Rough figures, taken from calculations and perturbed at random

Task: estimate the approximate HSE06 result for germanium substituting for silicon paired with magnesium substituting for silicon in alpha-quartz SiO2 (P3221) (remark: the host may rearrange around Mg_Si(0)).
Answer: pair binding energy (Ge_Si(0) + Mg_Si(0) → Ge_Si–Mg_Si(0)) 0.45 eV

Q: What does approximate HSE06 give for a nearest-neighbor pair of Li at a Ga site and Ge in place of one Ga atom in wurtzite GaN?
A: The transition level above valence band (+1/0) is -0.01 eV.

Q: What does approximate HSE06 give for S on the N sublattice directly beside C on the B sublattice in BN (F-43m) (remark: C_B–S_N(-2) can rearrange into a lower defect; C_B–S_N(-2) has rearranged away from the named sites; C_B–S_N can rearrange into a lower defect)?
A: The binding energy of the -2 complex is 1.7 eV.

Task: estimate the approximate HSE06 result for a S_O substitution paired with a silicon atom occupying a hafnium site in monoclinic HfO2 (remark: S_O–Si_Hf(+4) has rearranged away from the named sites; a level of S_O–Si_Hf may be missing).
Answer: binding energy (positive if they attract) (S_O(+4) + Si_Hf(0) → S_O–Si_Hf(+4)) 3.69 eV